Task: estimate the ML-r2SCAN+U result for monoclinic Si<sub>2</sub>As<sub>2</sub>O<sub>7</sub> [C2/m].
Answer: B/G ratio 1.70

Q: What does ML-r2SCAN meta-GGA give for tetragonal RuZr<sub>4</sub>C<sub>2</sub> [I4/mmm]?
A: The Fermi-surface rms average of v<sub>F</sub> is 4.26 ×10⁵ m/s.